Estimates, from a fitted model

ML-estimated polycrystalline shear modulus [GPa]
Eu(In2Ni)3: 41.3
Ta0.3Y0.7 [Im-3m]: 25.9
VIF: 16.5
Mg2Ti3Si3B4C4: 125
Cs3InF6: 11.6
Nb2AlN: 112
Ti0.9Ga0.1: 51
RbSi2F9: 10.0
Ga7Sb2H9C2: 17.9
Ba3Cd10Au6: 20.4
SrLa2Bi2O7: 38.4
Ba2Bi2Co4O11: 51
SnB2Mo5: 121
Si0.2Al0.8: 32.3
Si0.9Ge0.1F4: 9.8
MnAlSi2: 93
LuCr2: 42.2
Ge2BS [P63/mmc]: 34.9
Y0.99Ca0.01CrO3: 107
NdTmS3: 37.3
SrSe4S [Pnma]: 13.7
Mn2Cd4Si2H2Se11: 15.7
VNbCr2O8: 77
NdCo2Te2: 30.3
Ti3Si0.64Ge0.36C2: 136
DyMn2Mo10 [I4/mmm]: 83
P2Se3O12: 25.1
Nd3Pd2F13: 31.0
MnFe2Sn0.89Sb0.11: 55
Ti3AuC: 88
Al0.8In6.32Ge0.22Si0.66: 11.0
MnGaCu2: 42.7